Machine-learning estimates, not calculations

formula	space group	system	method	remark	result
alpha-quartz GeO2	P3121	complex of F at a site normally held by O and a single S atom replacing O at nearest-neighbour separation	ML-HSE06	-	stabilization energy of the pair in F_O(+1) + S_O(+1) → F_O–S_O(+2) -0.23 eV
4H-SiC	P63mc	vanadium (V, which isn't a vacancy) on Si's site next to interstitial Li	surrogate HSE06	-	association energy for Fermi energy at mid-gap (> 0 is attractive) 0.73 eV
diamond-cubic Ge	-	C on Ge's site next to Te on Ge's site	ML-HSE06	shallow levels aren't counted	thermodynamic +1/0 level above the valence band 0.5 eV
monoclinic HfO2	-	Y substituting for Hf paired with an extra, interstitial O atom	estimated HSE06	-	energy gain upon Y_Hf(-1) + O_i(+1) → Y_Hf–O_i(0) 0.64 eV
α-Al2O3	-	Ta substituting Al and migrating via a Al vacancy with charge -1	estimated HSE06	-	activation energy for migration 2.77 eV
c-In2O3	-	nearest-neighbor pair of interstitial Li and a Ti_In substitution	ML-predicted HSE06	-	charge-neutral pair binding energy -0.24 eV
wurtzite BeO	P63mc	Ga on Be's site next to Re on Be's site	ML-estimated HSE06	shallow levels aren't counted	transition level below conduction band (0/-1) 2.33 eV
crystalline InGaZnO4, with Ga and Zn ordered in rows	-	nearest-neighbour pair of a vacant Ga site and substitutional As on the Zn site	ML-estimated HSE06	shallow levels aren't counted	ε(-1/-2) above the valence band maximum 2.79 eV
silicon	-	Zn_Si-Cl_i pair	ML-HSE06	-	binding energy (positive if they attract) (between neutral defects) 2.12 eV
diamond (C)	-	complex of an In substitutional and a vanadium substitutional	ML-HSE06	-	binding energy (positive if they attract) (In_C(-1) + vanadium_C(0) → In_C–vanadium_C(-1)) 0.46 eV
β-Si3N4	P63/m	complex of hafnium on the silicon site and a nitrogen vacancy	estimated HSE06	-	binding energy associated with Hf_Si(0) + v_N(+3) → Hf_Si–v_N(+3) 1.05 eV
zinc-blende GaP	F-43m	Cd_Ga-Cu_i pair	estimated HSE06	-	binding energy with pair and constituents neutral 2.67 eV